Estimated by a model fitted to DFT

Q: What does ML-predicted r2SCAN+rVV10 give for Mg₂Ge(110) covered by TbHg(111) (remark: this method failed a lab check: work of separation)?
A: The work of separation is 1.75 J/m².

Q: What does ML-predicted r2SCAN+rVV10 give for ZnO(112̄0) covered by Ag₂O₃(010)?
A: The work of separation is 1.56 J/m².

Q: What does ML-predicted r2SCAN+rVV10 give for CaZn₂P₂(101̄1) covered by Ru₂Si(001) (remark: this method failed a lab check: work of separation)?
A: The work of separation is 1.85 J/m².

Task: estimate the ML-predicted r2SCAN+rVV10 result for the interface between Pt(001) and B-type pentoxide-type Ta₂O₅(111) (remark: this method failed a lab check: a work of adhesion's change between two substrates).
Answer: work of separation 1.03 J/m²

Task: estimate the ML-predicted r2SCAN+rVV10 result for LiNbO₂(0001) covered by Zr₂InN(0001) (remark: this method failed a lab check: work of separation).
Answer: work of separation 1.03 J/m²

Q: What does ML-predicted r2SCAN+rVV10 give for LuS(100) covered by Ir₂Si(001)?
A: The work of separation is 2.84 J/m².

Q: What does ML-predicted r2SCAN+rVV10 give for In₄Se₃(100) covered by Ge(100)?
A: The work of separation is 1.33 J/m².

Task: estimate the ML-predicted r2SCAN+rVV10 result for Ni₃Sn₄(100) covered by PdSi(101).
Answer: work of separation 2.85 J/m²

Task: estimate the ML-predicted r2SCAN+rVV10 result for Im-3m Ta(100) on I4/mcm Co2B(101).
Answer: work of separation 5.18 J/m²

Q: What does ML-predicted r2SCAN+rVV10 give for Ir(111) on NbO(110) (niobium monoxide structure) (remark: this method has passed no lab check, and failed one on pairs that react)?
A: The work of separation is 3.74 J/m².

Task: estimate the ML-predicted r2SCAN+rVV10 result for K₂O(111) covered by α-W(110) (remark: this method failed a lab check: work of separation).
Answer: work of separation 0.5 J/m²

Task: estimate the ML-predicted r2SCAN+rVV10 result for the interface between Sr(111) and MnP-type IrSi(011) (remark: this method has passed no lab check, and failed one on pairs that react).
Answer: work of separation 2.42 J/m²